{"formula": "CuInGa", "sg": "P2/m", "xc": "ML-r²SCAN", "plasma frequency [eV]": 7.70}
{"formula": "hexagonal SrI₂", "sg": "#189", "xc": "ML-r2SCAN+rVV10", "remark": "without LO-TO splitting", "top optical phonon [cm-1]": 134}
{"formula": "Mo₂N in contact with GaN (0001̄)", "xc": "ML-r²SCAN", "interface energy [J/m²]": 1.16}
{"formula": "TiPtPb", "sg": "F-43m", "case": "temperature: 300", "xc": "ML-r²SCAN", "mean lattice thermal conductivity with one isotope of each element at 300 K by the Boltzmann equation in r2SCAN [W/(m K)]": 11.9}
{"formula": "Ba₃SnO (100) [Pm3̄m] deposited on GaN (0001)A [P6₃mc], fit 3", "xc": "ML-r2SCAN+rVV10 with HSE06 band edges", "remark": "this method failed a lab check", "electron barrier [eV]": 1.03}
{"formula": "orthorhombic Zn₂BeO₃", "sg": "#44", "case": "vanadium incorporated on the beryllium sublattice", "xc": "ML-HSE", "remark": "further charges may be stable", "transition level above valence band (+1/0) [eV]": 3.17}
{"formula": "Cs3Sr2PaSe6", "sg": "C2/m", "xc": "ML-r2SCAN+rVV10", "remark": "without LO-TO splitting", "top optical phonon [cm-1]": 196}
{"formula": "ZnTe/In₀.₁₂₅Al₀.₁₂₅Ga₀.₇₅Sb (substrate: In₀.₉₃₇₅Al₀.₀₆₂₅As(001))", "xc": "ML-HSE06+SOC", "remark": "this method failed a lab check", "electron barrier from the first layer into the second [eV]": -0.55}
{"formula": "crystalline OsRu on amorphous ZrO2", "xc": "ML-r²SCAN", "remark": "a learned potential made the glass", "unrelaxed work of separation [J/m²]": 1.75}
{"formula": "β-Al₀.₂₅In₀.₂₅Ga₁.₅O₃/β-Ga₁.₂₅Al₀.₇₅O₃ (substrate: β-Ga₂O₃(001))", "xc": "an ML model of a dielectric-dependent hybrid+SOC", "remark": "this method failed a lab check", "electron barrier from the first layer into the second [eV]": 0.62}
{"formula": "orthorhombic Sr₇Bi₂S₁₀", "sg": "#67", "xc": "ML-r2SCAN+rVV10", "energy of formation [eV/atom]": -1.96}
{"formula": "Ir2TiO6", "sg": "Cmmm", "xc": "ML-HSE", "estimated band gap [eV]": 0.00}
{"formula": "ZrPt₃ in contact with Ge (111)", "xc": "ML-r2SCAN with HSE06 band edges", "remark": "this method failed a lab check", "electron barrier [eV]": 0.64}
{"formula": "Pm-3m KMgF3(100) on P42/mnm NiF2(110)", "xc": "ML-r2SCAN+rVV10", "remark": "this method failed a lab check", "work of separation [J/m²]": 0.88}
{"formula": "cubic ScAgZrSn", "sg": "#216", "xc": "ML-r²SCAN", "energy of formation [eV/atom]": -0.37}
{"formula": "orthorhombic Ru₃Si(201) surface", "sg": "#62", "xc": "ML-r²SCAN", "work function [eV]": 4.86}
{"formula": "orthorhombic Ni₈ZnSi₂(141) surface", "sg": "#71", "xc": "ML-r²SCAN", "surface energy [J/m2]": 2.09}
{"formula": "MoRh₃ in contact with GaN (101̄0)", "xc": "ML-r²SCAN", "interface energy [J/m²]": 2.08}
{"formula": "amorphous Sn47Si28Ga25 oxide", "xc": "ML-r2SCAN+rVV10", "remark": "a learned potential made the glass", "Young's modulus [GPa]": 100}
{"formula": "rhombohedral ZnGeN₂(011̄8) surface", "sg": "#166", "xc": "ML-r²SCAN", "ionization energy [eV]": 4.93}
{"formula": "monoclinic Cu₁₄SnW₂O₁₈", "sg": "#11", "xc": "ML-r²SCAN", "static permittivity": 14.8}
{"formula": "monoclinic SrSiO₃", "sg": "#15", "case": "fluorine incorporated on the oxygen sublattice, in the growth that favours it most", "xc": "ML-r2SCAN with HSE06 band edges", "remark": "further charges may be stable", "formation energy with Fermi level in mid gap [eV]": 0.31}
{"formula": "monoclinic Li₂Mg(HF₂)F₄", "sg": "#12", "xc": "ML-r²SCAN", "hole mass [m_e]": 9.3}
{"formula": "rhombohedral La(OH)₃", "sg": "#148", "xc": "ML-r²SCAN", "mean electron mass [m_e]": 0.66}
{"formula": "Y₅Ge₃ in contact with SiGe (110)", "xc": "ML-r²SCAN", "interface energy [J/m²]": 0.19}
{"formula": "Ga₀.₉₃₇₅In₀.₀₆₂₅Sb/Cd₀.₁₈₇₅Zn₀.₈₁₂₅Te (substrate: Zn₀.₉₃₇₅Mg₀.₀₆₂₅Te(110))", "xc": "ML-HSE06+SOC", "remark": "this method failed a lab check", "hole barrier from the first layer into the second [eV]": 0.76}
{"formula": "hexagonal SrNiCu", "sg": "#187", "xc": "ML-r²SCAN", "energy of formation [eV/atom]": 0.01}
{"formula": "amorphous Al₂O₃–ZnO (81.8 mol% Al₂O₃, 18.2 mol% ZnO)", "xc": "ML-r2SCAN with HSE06's shift", "remark": "a learned potential made the glass; this method failed a lab check", "estimated Tauc gap [eV]": 4.94}
{"formula": "rhombohedral BaSiP₂", "sg": "#146", "xc": "ML-GW (G0W0 from r2SCAN)", "estimated band gap [eV]": 1.88}
{"formula": "monoclinic CrVO₄(010) surface", "sg": "#12", "xc": "ML-r²SCAN", "ionization energy [eV]": 6.06}
{"formula": "tetragonal MgNiAl₃(100) surface", "sg": "#123", "xc": "ML-r²SCAN", "work function [eV]": 4.12}
{"formula": "monolayer GeS on Fe(110)", "xc": "ML-r2SCAN+rVV10 with HSE06 band edges", "remark": "this method failed a lab check", "electron barrier [eV]": 1.09}